BaTeS3 (#33) by ML-r²SCAN+rVV10 shifted to the HSE06 gap → predicted blueshift of the absorption onset from the bandgap 0.16 eV
B7O3N5 (R3m) by ML-r²SCAN shifted to the HSE06 gap → predicted blueshift of the absorption onset from the bandgap 1.23 eV
FrSnO(NO4) (#2) by ML-r²SCAN+U shifted to the HSE06 gap → predicted blueshift of the absorption onset from the bandgap 0.38 eV
C2H10Co2F4N2O6As2 (#15) by ML-r²SCAN+rVV10 shifted to the HSE06 gap → predicted blueshift of the absorption onset from the bandgap 0.18 eV
Rb6Ca2Sb3O3F19 (#14) by ML-r²SCAN shifted to the HSE06 gap → predicted blueshift of the absorption onset from the bandgap 0.40 eV
Ti12H6N18ORb2 (#2) by ML-r²SCAN+rVV10 shifted to the HSE06 gap → predicted blueshift of the absorption onset from the bandgap 0.19 eV
KTlW2O8 (#164) by ML-r²SCAN shifted to the HSE06 gap → predicted blueshift of the absorption onset from the bandgap 0.16 eV
CdInAlSe4 (#60) by ML-r²SCAN+rVV10 shifted to the HSE06 gap → predicted blueshift of the absorption onset from the bandgap 0.15 eV
NaLiSnWN4 (#82) by ML-r²SCAN+rVV10 shifted to the HSE06 gap → predicted blueshift of the absorption onset from the bandgap 0.32 eV
K2SrMnSnBr4 (C2/m) by ML-r²SCAN+rVV10 shifted to the HSE06 gap → predicted blueshift of the absorption onset from the bandgap 0.13 eV
VSnO(PO4) (#2) by ML-r²SCAN+U shifted to the HSE06 gap → predicted blueshift of the absorption onset from the bandgap 0.12 eV
Cu2RbAgF6 (#225) by ML-r²SCAN shifted to the HSE06 gap → predicted blueshift of the absorption onset from the bandgap 0.13 eV
Li2CaSiS4 (#121) by ML-r²SCAN+rVV10 shifted to the HSE06 gap → predicted blueshift of the absorption onset from the bandgap 1.01 eV
LaIClF (#160) by ML-r²SCAN shifted to the HSE06 gap with spin–orbit coupling → predicted blueshift of the absorption onset from the bandgap 0.08 eV
Li8Ag4H12S3O9 (Cmm2) by ML-r²SCAN shifted to the HSE06 gap → predicted blueshift of the absorption onset from the bandgap 0.45 eV
TlVO3 (#14) by ML-r²SCAN shifted to the HSE06 gap → predicted blueshift of the absorption onset from the bandgap 0.07 eV
K3Sc3TiO8 (#1) by ML-r²SCAN shifted to the HSE06 gap → predicted blueshift of the absorption onset from the bandgap 0.14 eV
Tl2PbI2Br4 (#12) by ML-r²SCAN+rVV10 shifted to the HSE06 gap → predicted blueshift of the absorption onset from the bandgap 0.23 eV
Sn2InBr5 (#14) by ML-r²SCAN+rVV10 shifted to the HSE06 gap → predicted blueshift of the absorption onset from the bandgap 0.15 eV
Li2MnSnS4 (#33) by ML-r²SCAN shifted to the HSE06 gap → predicted blueshift of the absorption onset from the bandgap 0.08 eV
Lu4BiAu10F45 (#5) by ML-r²SCAN shifted to the HSE06 gap → predicted blueshift of the absorption onset from the bandgap 0.11 eV
ordered Ba1.5Sr1.5Al2As4 (#15) by ML-r²SCAN+rVV10 shifted to the HSE06 gap → predicted blueshift of the absorption onset from the bandgap 0.38 eV
Cs3Al2As3 (P21/m) by ML-r²SCAN+rVV10 shifted to the HSE06 gap → predicted blueshift of the absorption onset from the bandgap 0.25 eV
C4H14O8P2Pb (#15) by ML-r²SCAN+rVV10 shifted to the HSE06 gap → predicted blueshift of the absorption onset from the bandgap 0.12 eV
Sr2YCoO5 (#57) by ML-r²SCAN+U shifted to the HSE06 gap → predicted blueshift of the absorption onset from the bandgap 0.09 eV
Ba6Sn7S20 (#15) by ML-r²SCAN+rVV10 shifted to the HSE06 gap → predicted blueshift of the absorption onset from the bandgap 0.17 eV
C14H20N4Se (#4) by ML-r²SCAN+rVV10 shifted to the HSE06 gap → predicted blueshift of the absorption onset from the bandgap 0.04 eV
Sr(AsF6)F (#2) by ML-r²SCAN+rVV10 shifted to the HSE06 gap → predicted blueshift of the absorption onset from the bandgap 0.42 eV
CuY4WO8 (#65) by ML-r²SCAN shifted to the HSE06 gap → predicted blueshift of the absorption onset from the bandgap 0.39 eV
C20H20CuF6N4Au (#82) by ML-r²SCAN+rVV10 shifted to the HSE06 gap → predicted blueshift of the absorption onset from the bandgap 0.13 eV
C10H8Cl2CdO2 (C2/c) by ML-r²SCAN+rVV10 shifted to the HSE06 gap → predicted blueshift of the absorption onset from the bandgap 0.10 eV
Tl2CdBr3F (#71) by ML-r²SCAN+rVV10 shifted to the HSE06 gap → predicted blueshift of the absorption onset from the bandgap 0.37 eV